Estimated by a model fitted to DFT

K(110) on MgF2(101) (rutile structure) was studied in surrogate r²SCAN+rVV10 (remark: this method failed a lab check: a work of adhesion's change between two substrates), where its W<sub>sep</sub> equals 0.35 J m-2.

Within surrogate r²SCAN+rVV10, α-V<sub>2</sub>C(110) on tetragonal Nb<sub>5</sub>Te<sub>4</sub>(110) is found to have a W<sub>sep</sub> of 2.37 J m-2.